{"formula": "TiScO2N(101) surface", "sg": "No. 24", "xc": "ML-DFT (r2SCAN)", "γ_surf [J/m²]": 1.35}
{"formula": "orthorhombic Ba3P4 (010)/cubic LiF (100) heterointerface", "xc": "ML-r2SCAN+rVV10 with HSE06 band edges", "valence band lineup (Ba3P4 measured from LiF) [eV]": 6.24}
{"formula": "Im-3m Mo(100) on F-43m GaSb(110)", "xc": "ML-r2SCAN+rVV10 with HSE06 band edges", "remark": "this method failed a lab check", "electron Schottky barrier [eV]": 0.54}
{"formula": "aluminium (Al)", "sg": "No. 213", "case": "isolated Ca solute atom", "xc": "ML-DFT (r2SCAN)", "heat of solution ΔH_sol from the pure element [eV]": 0.15}
{"formula": "In0.25Ga0.75As0.5625Sb0.4375/GaSb0.4375As0.5625 heterostructure on a (001) InP substrate", "xc": "ML-HSE06 + SOC", "remark": "this method failed a lab check", "valence band lineup (In0.25Ga0.75As0.5625Sb0.4375 measured from GaAs0.5625Sb0.4375) [eV]": 0.07}
{"formula": "Ca8Mg3As6O12F4", "sg": "P21", "xc": "ML-DFT (r2SCAN)", "formation energy from the elements [eV atom⁻¹]": -2.74}
{"formula": "NiMg3S4", "sg": "No. 121", "xc": "ML-r2SCAN+rVV10, quasi-harmonic to first order", "mean linear thermal expansion coefficient at 300 K from r2SCAN [ppm/°C]": 5.0}
{"formula": "MgAg2GeTe4", "sg": "No. 121", "case": "neutral Ag vacancy, Ag-rich", "xc": "ML-DFT (r2SCAN)", "formation energy E_f [eV]": 0.34}
{"formula": "La-doped Rh at 600 K", "xc": "ML-DFT (r2SCAN)", "free energy of solute segregation to grain boundaries [eV]": -1.81}
{"formula": "MoFeLiO4", "sg": "No. 26", "xc": "ML-r2SCAN+U", "B0 [GPa]": 145}
{"formula": "GdLuO3", "sg": "Pnma", "case": "(111) surface, from the bulk band edges", "xc": "ML-r2SCAN+U", "ionization potential (IP) [eV]": 5.61}
{"formula": "Bi4Cu12Cs3P2(110) surface", "sg": "No. 123", "xc": "ML-DFT-PBEsol", "work function φ [eV]": 3.35}
{"formula": "Ag3Ga2InMg3Se9", "sg": "No. 8", "case": "migration of the Ag interstitial, ion charge: 1, path: the easiest", "xc": "ML-HSE06 on a learned potential's paths", "migration barrier Em [eV]": 0.16}
{"formula": "amorphous Sb64Ta30Ti6 oxide", "xc": "ML-DFT (r2SCAN)", "remark": "a learned potential made the glass", "E_form [eV atom⁻¹]": -2.13}
{"formula": "WAg4", "sg": "I4/m", "xc": "ML-DFT (r2SCAN)", "electron-phonon resistivity at 300 K [uOhm cm]": 11.8}
{"formula": "TbRu2P2", "sg": "R3m", "xc": "ML-DFT (r2SCAN)", "B0 [GPa]": 165}
{"formula": "In2Ni2O5", "sg": "No. 1", "xc": "ML-r2SCAN+U", "B0 [GPa]": 174}
{"formula": "ordered Ge0.5Sn0.5S2", "sg": "No. 82", "xc": "ML-DFT (r2SCAN)", "static relative permittivity": 8.4}
{"formula": "GaSb0.5P0.5/Cd0.875Mg0.125S0.3125Se0.6875 heterostructure on a (001) In0.1875Ga0.8125P substrate", "xc": "ML-HSE06 + SOC", "remark": "this method failed a lab check", "valence band lineup (GaP0.5Sb0.5 measured from Cd0.875Mg0.125S0.3125Se0.6875) [eV]": 1.30}
{"formula": "VBiF3", "sg": "No. 62", "xc": "ML-PBEsol+U", "static relative permittivity": 15.5}
{"formula": "K in Pt at 450 K", "xc": "ML-DFT (r2SCAN)", "free energy of solute segregation to grain boundaries [eV]": -1.35}
{"formula": "Ti6C5(131) surface", "sg": "No. 12", "xc": "an ML model of the study of adsorption in HSE06+D4 (starting from r2SCAN's structures)", "ΔE_ads(NH3) at the HSE06-D4 level [eV]": -1.51}
{"formula": "La0.5Bi0.5Al0.5Sc0.5O3/KNbO3 heterostructure on a (001) BiAl0.5Sc0.5O3 substrate", "xc": "an ML model of a dielectric-dependent hybrid + SOC", "remark": "this method failed a lab check", "conduction band lineup (KNbO3 measured from La0.5Bi0.5Al0.5Sc0.5O3) [eV]": -1.75}
{"formula": "PdBaTeO6", "sg": "No. 149", "xc": "ML-hybrid DFT (HSE06)", "estimated VBM–CBM gap [eV]": 3.43}